Cs2TaSbP2O9 (P21212) / ML-r2SCAN / predicted energy gap: 3.78 eV
amorphous Hf56La30Mo14 oxide / ML-r²SCAN with HSE06's shift (remark: a learned potential made the glass; this method failed a lab check) / predicted Tauc band gap: 4.11 eV
HfTi<sub>4</sub>As<sub>3</sub> (No. 62) / ML-r²SCAN, quasi-harmonic to first order / mean linear thermal expansion coefficient at room temperature from r2SCAN: 9.8 10⁻⁶/K
GaAlN2 (Pmc21), Ga migration by the vacancy mechanism, charge: 3, path: the easiest / ML-r²SCAN on a learned potential's paths / migration barrier: 1.90 eV
Sr<sub>2</sub>Pd<sub>12</sub>Ge<sub>7</sub> (No. 174), (10-10)-oriented surface / ML-RPBE / nitrogen adsorption energy calculated with the RPBE functional: 0.89 eV
K<sub>3</sub>Pt<sub>4</sub>Tl<sub>4</sub> (No. 217) / ML-r2SCAN / ρ(300 K): 64 uOhm cm
CaSi<sub>3</sub>I<sub>14</sub> (No. 42) / ML-r2SCAN / modulus of elasticity in shear: 3.60 GPa
amorphous Ge<sub>36</sub>S<sub>40</sub>Te<sub>24</sub> / ML-r²SCAN with HSE06's shift (remark: a learned potential made the glass; this method failed a lab check) / predicted Tauc band gap: 0.99 eV
Bi(0001) on Na2O(111) (antifluorite structure) / ML-r²SCAN+rVV10 with HSE06 band edges / Φ<sub>Bn</sub>: 2.54 eV
La<sub>5</sub>AlV<sub>6</sub>Si<sub>10</sub> (No. 164) / ML-r2SCAN / incompressibility: 101 GPa
Bi2Ti4O11 (C2/c), interstitial H / ML-DD-RSH-CAM (remark: further charges may be stable) / trap level E<sub>t</sub> − E<sub>v</sub> (+/0): 3.93 eV
TmMnB<sub>5</sub>O<sub>10</sub> (No. 72) / ML-HSE06 / ε<sub>∞</sub>: 2.99
monolayer MoSe2 on PtTe / ML-r²SCAN+rVV10 / rigid work of separation: 0.33 J/m2
SrYInO<sub>4</sub> (No. 29), (100)-oriented surface / ML-r2SCAN / IP: 4.58 eV
AgTaTeO<sub>6</sub> (No. 149), (0001)-oriented surface / ML-r2SCAN / IP: 6.05 eV
SrTi<sub>0.75</sub>Sn<sub>0.25</sub>O<sub>3</sub>/Sr<sub>0.5</sub>Ba<sub>0.5</sub>TiO<sub>3</sub> on a (001) AgSbO<sub>3</sub> substrate / an ML model of a dielectric-dependent hybrid + SOC (remark: this method failed a lab check) / conduction-band offset (Ba<sub>0.5</sub>Sr<sub>0.5</sub>TiO<sub>3</sub> minus SrSn<sub>0.25</sub>Ti<sub>0.75</sub>O<sub>3</sub>): -0.17 eV